Within ML-r2SCAN meta-GGA, CaMgAgGe2 (space group I-4m2) is found to have an estimated band gap of 0.00 eV.